Estimated by a model fitted to DFT

Q: What does ML-HSE06 give for the first-neighbour pair formed by the Cr_i defect and a single Cl interstitial in Si-I?
A: The reaction energy gain for Cl_i(0) + Cr_i(+1) → Cl_i–Cr_i(+1) is 0.93 eV.

Q: What does ML-HSE06 give for La at a Zr site next to an O interstitial in HfZrO4 (Pc) (an ordered alloy)?
A: The binding energy (attraction positive) for La_Zr(-1) + O_i(-2) → La_Zr–O_i(-3) is 0.35 eV.

Task: estimate the ML-predicted HSE06 result for a single As atom replacing O immediately neighbouring substitutional Ge on the Al site in θ-Al2O3.
Answer: binding energy (Fermi level at the valence band's top) -1.43 eV

Task: estimate the estimated HSE06 result for a Ca_Mg substitution next to Mn substituting for Mg in rock-salt MgO.
Answer: fixed-charge binding energy (q = -1) 0.16 eV

Task: estimate the ML-HSE06 result for a complex of a vacant N site and Fe substituting for Al at nearest-neighbour separation in wurtzite AlN (P63mc).
Answer: complex binding energy, Fe_Al(0) + v_N(+2) → Fe_Al–v_N(+2) 0.76 eV

Q: What does surrogate HSE06 give for the Mn_Ga-Ta_Ga pair in wurtzite GaN (P63mc)?
A: The binding energy of the +1 complex is 1.19 eV.

Q: What does ML-estimated HSE06 give for a nearest-neighbor pair of substitutional nitrogen on the oxygen sublattice and iron on the hafnium site in polar orthorhombic HfO2?
A: The binding energy associated with Fe_Hf(-1) + N_O(-1) → Fe_Hf–N_O(-2) is -0.1 eV.

Q: What does ML-predicted HSE06 give for a nearest-neighbor pair of Li substituting for Be and C at an O site in bromellite (BeO)?
A: The reaction energy gain for C_O(+3) + Li_Be(-1) → C_O–Li_Be(+2) is 3.18 eV.

Task: estimate the ML-predicted HSE06 result for S occupying one As site and Al on the Ga sublattice side by side in ZB GaAs.
Answer: binding energy when E_F lies at the valence band's top 0.07 eV

Q: What does surrogate HSE06 give for Y in place of one Si atom paired with a K interstitial in α-quartz SiO2?
A: The binding energy of the +2 complex is 0.33 eV.

Q: What does ML-estimated HSE06 give for Fe occupying one La site adjacent to the Mn_Al substitutional defect in rhombohedral LaAlO3?
A: The complex binding energy for total charge +2 is 0.4 eV.

Task: estimate the estimated HSE06 result for a complex of a single W atom replacing Zn and the C-on-Te substitution at nearest-neighbour separation in cubic ZnTe.
Answer: neutral complex dissociation energy 2.63 eV

Q: What does surrogate HSE06 give for the Be_Zr-Sc_Zr complex in baddeleyite (ZrO2)?
A: The binding energy with the Fermi level at the conduction band's bottom is -0.19 eV.

Q: What does ML-predicted HSE06 give for Hf at a Zn site next to Li in place of one Zn atom in InGaZnO4 (P2/m) (an ordered alloy)?
A: The binding energy evaluated at mid-gap is 0.9 eV.

Q: What does ML-estimated HSE06 give for the Sb_Ge-Be_i complex in rutile GeO2?
A: The binding energy (positive if they attract) (Fermi level at the conduction band's bottom) is 0.02 eV.

Q: What does surrogate HSE06 give for Sn substituting for Ga in the first coordination shell of one Te atom in place of a host O atom in β-Ga2O3?
A: The binding energy, neutral complex from neutral partners is -0.12 eV.

Q: What does ML-estimated HSE06 give for the nearest-neighbour pair of O at a site normally held by N and a single As atom replacing Si in beta-Si3N4?
A: The binding energy (positive if they attract) (As_Si(-1) + O_N(-3) → As_Si–O_N(-4)) is 0.91 eV.

Task: estimate the estimated HSE06 result for substitutional bromine on the oxygen sublattice next to interstitial copper in wurtzite ZnO.
Answer: binding energy (positive if they attract) (between neutral defects) -0.38 eV

Task: estimate the surrogate HSE06 result for rhenium at a germanium site next to a hydrogen atom at an interstitial site in germanium.
Answer: E_B (neutral) 1.78 eV

Task: estimate the ML-HSE06 result for substitutional Sc on the C site in the first coordination shell of the Pt-on-Si substitution in 4H-SiC.
Answer: binding energy of the complex formed via Pt_Si(-1) + Sc_C(-1) → Pt_Si–Sc_C(-2) 0.73 eV

Q: What does ML-HSE06 give for Ge on Si's site next to Nb on Ge's site in zinc-blende SiGe (an ordered alloy)?
A: The neutral-state association energy is 0.43 eV.

Q: What does ML-estimated HSE06 give for the C_La substitutional defect and an interstitial Co atom on neighbouring sites in hexagonal La2O3?
A: The pair binding energy at total charge +2 is 1.13 eV.

Q: What does estimated HSE06 give for the nearest-neighbour pair of Be occupying one B site and substitutional O on the As site in cubic BAs (F-43m)?
A: The complex binding energy, Be_B(-1) + O_As(0) → Be_B–O_As(-1) is 1.19 eV.

Task: estimate the ML-predicted HSE06 result for Fe replacing a Sr atom next to a S atom occupying an O site in tetragonal SrTiO3.
Answer: binding energy at E_F = mid-gap 0.59 eV